Estimates for ideal, clean interfaces

We ran surrogate r2SCAN+rVV10 on Zn(10-10) deposited on BeS(110) (remark: this method failed a lab check: work of separation) and found that its work per unit area to separate the interface into two free surfaces is 0.4 J/m2.

We ran surrogate r2SCAN+rVV10 on Ti5Al2C3(0001) deposited on SrO(100) (remark: this method failed a lab check: work of separation) and found that its work per unit area to separate the interface into two free surfaces is 0.9 J/m2.

We ran surrogate r2SCAN+rVV10 on Ni3S2(01-12) deposited on ScAl3(110) and found that its work per unit area to separate the interface into two free surfaces is 3.5 J/m2.

When YMg(110) deposited on Sr3SnO(100) is calculated with surrogate r2SCAN+rVV10, the work per unit area to separate the interface into two free surfaces is 1.4 J/m2.

When Pm-3m YPt3(110) on R-3m CuGaO2(01-12) is calculated with surrogate r2SCAN+rVV10 (remark: this method failed a lab check: work of separation), the work per unit area to separate the interface into two free surfaces is 1.7 J/m2.

When BeF2(10-10) deposited on CuGaSe2(101) is calculated with surrogate r2SCAN+rVV10, the work per unit area to separate the interface into two free surfaces is 0.6 J/m2.

When YGe(111) deposited on RuSi(110) is calculated with surrogate r2SCAN+rVV10 (remark: this method failed a lab check: work of separation), the work per unit area to separate the interface into two free surfaces is 2.7 J/m2.

We ran surrogate r2SCAN+rVV10 on I4/mmm In(101) on Im-3m W(110) and found that its work per unit area to separate the interface into two free surfaces is 3 J/m2.

When Pd2Si(10-10) deposited on PrMg2(110) is calculated with surrogate r2SCAN+rVV10, the work per unit area to separate the interface into two free surfaces is 3 J/m2.

We ran surrogate r2SCAN+rVV10 on P4132 Ta3Al2C(110) on Pm-3m ScAl3(110) and found that its work per unit area to separate the interface into two free surfaces is 3.5 J/m2.

When InBO3(10-11) deposited on Bi2MgO6(101) is calculated with surrogate r2SCAN+rVV10, the work per unit area to separate the interface into two free surfaces is 1 J/m2.

When TaIr3(111) deposited on K2MgH4(001) is calculated with surrogate r2SCAN+rVV10 (remark: this method failed a lab check: work of separation), the work per unit area to separate the interface into two free surfaces is 0.7 J/m2.